Values estimated by a neural network for possibly hypothetical materials:

amorphous Si46Sr36Al18 oxide; ML-DFT (r2SCAN) (remark: a learned potential made the glass); formation energy: -3.15 eV/atom
Ba8AsN4 (space group C2/m, monoclinic); ML-r2SCAN+rVV10; formation energy: -0.74 eV/atom
junction between La0.5Bi0.5InO3 and BaTiO3 on a (001) LaScO3 substrate; an ML model of a dielectric-dependent hybrid+SOC (remark: this method failed a lab check); electron barrier from the first layer into the second: -1.35 eV
WZn2Si (space group P4/mmm, tetragonal); ML-DFT (r2SCAN); plasma frequency: 4.50 eV
tungsten-arsenic-tellurium-selenium glass (25 at.% W, 11 at.% As, 39 at.% Te and 25 at.% Se); ML-DFT (r2SCAN) (remark: a learned potential made the glass); static dielectric constant: 17.1
RbSiHSe3 (space group C2/m, monoclinic), F substituting for Se (F_Se), in the growth limit that most favours this defect; ML-r2SCAN+rVV10 with HSE06 band edges (remark: further charges may be stable); formation energy with Fermi level in mid gap: 1.27 eV
HgGa2SiAs4 (space group I-42m, tetragonal); ML-DFT (r2SCAN); predicted band gap: 0.57 eV
Si27.7La11.3O38.4N22.6 glass; ML-r2SCAN+rVV10 (remark: a learned potential made the glass); Young's modulus: 106 GPa
KNaY2Se4 (space group P-1, triclinic), neutral missing Se atom (v_Se), Se-rich regime; ML-r2SCAN+rVV10; formation energy: 4.94 eV
Ag16Al16GeSe23Zn8 (space group P2, monoclinic); ML-r2SCANh; predicted band gap: 1.20 eV
amorphous Bi56Si33B11 oxynitride with 42% N; ML-r2SCAN+rVV10 (remark: a learned potential made the glass); formation energy: -1.43 eV/atom
Ca8Cu2In (space group C2/m, monoclinic); ML-DFT (r2SCAN); resistivity at 300 K: 47 μΩ cm